Task: estimate the ML-r2SCAN+rVV10 result for SrLa₂GeN (space group P4/mmm).
Answer: Debye temperature θD 314 K

Task: estimate the ML-r²SCAN result for CoAl₂Si (space group Cmcm).
Answer: Debye temperature θD 620 K

Q: What does ML-r²SCAN give for VPt8 (space group I4/mmm)?
A: The Debye temperature θD is 291 K.

Q: What does ML-r²SCAN give for Ca3Cu3(PO4)4 (space group P21/c)?
A: The Debye temperature θD is 497 K.